C4H10Ir2I2N2 (space group #15)
functional: ML-r2SCAN+rVV10
transverse sound velocity: 1.31 km s⁻¹

IrOsSrAs2 (space group #119)
functional: ML-r²SCAN
elastic stiffness constant C66: 94.0 GPa

C10H16BrN2S4Bi (space group #2)
functional: ML-r2SCAN+rVV10 shifted to the HSE06 gap
direct absorption coefficient at 589 nm: 0.0 per μm

PdNi7Fe3Nb5Ti6 (space group #65)
functional: ML-r²SCAN
volume per atom: 14.0 Å3/atom

InAs (110) on a ZnGeO3 (0001) substrate
functional: ML-r2SCAN+rVV10
interface dipole barrier: 0.08 eV

BMnO3 (space group Pnma), (001) surface
functional: ML-r²SCAN
mean of the two principal surface stresses (tension positive): 0.80 N/m

CoFrF6 (space group #2)
functional: ML-r2SCAN+U
logarithmic volume derivative of the magnetic moment: 0.02

Cu3Fe4Rh (space group #139)
functional: ML-r²SCAN
energy of cohesion: 4.41 eV per atom

Pb8B12CdCl2N6O6 (space group #2)
functional: ML-r2SCAN+rVV10 shifted to the HSE06 gap
ideal PCE at 0.5 μm absorber thickness (direct transitions only): 13.4 %

AgCo4 (space group #71)
functional: ML-r²SCAN
C_abs/V of a small sphere in water (400–700 nm): 16.1 μm²/μm³

LuIr2 (110) on a ZnSe (111)B substrate, coincidence cell 4
functional: ML-r2SCAN+rVV10
minimum interfacial distance: 2.45 Å

Zn2Ba2Si (space group #12)
functional: ML-r²SCAN
elastic stiffness constant C33: 56 GPa